Machine-learning estimates, not calculations

1. cubic Ar (111) covered by rhombohedral B₁₃C₂ (0001): surrogate r2SCAN+rVV10 (remark: this method failed a lab check: work of separation) work of separation W_sep 0.18 J/m²